# Learned estimates of DFT results for materials that may not exist (not simulated directly)

When a (310)-oriented surface of tetragonal Y$_5$GaSe$_4$ (I4/m, No. 87) is calculated with ML-r²SCAN+rVV10, the surface formation energy is 0.82 J m⁻².
We ran ML-r2SCAN on a (100)-oriented surface of tetragonal Fe$_{11}$V$_5$ (P4/mmm, No. 123) and found that its surface formation energy is 2.63 J m⁻².
We ran ML-r2SCAN on a (001)-oriented surface of monoclinic C$_{42}$H$_{22}$O$_2$N$_6$S$_8$ (C2/c, No. 15) and found that its surface formation energy is 0.06 J m⁻².
When a (010)-oriented surface of monoclinic Y$_4$CoGa (C2/c, No. 15) is calculated with ML-r2SCAN, the surface formation energy is 1.01 J m⁻².
We ran ML-r²SCAN+rVV10 on a (001)-oriented surface of tetragonal Pd$_4$ZnAlI (P4/mmm, No. 123) and found that its surface formation energy is 0.18 J m⁻².
We ran ML-r²SCAN+U on a (010)-oriented surface of monoclinic SrP$_2$Se$_6$ (P2$_1$/c, No. 14) and found that its surface formation energy is 0.21 J m⁻².
We ran ML-r2SCAN on a (310)-oriented surface of tetragonal Zr$_2$Cu$_2$In (P4/mbm, No. 127) and found that its surface formation energy is 1.77 J m⁻².
We ran ML-r2SCAN on a (10$\bar{1}$0)-oriented surface of hexagonal ordered W$_{0.5}$Mo$_{1.5}$C$_3$ (P6$_3$/mcm, No. 193) and found that its surface formation energy is 3.01 J m⁻².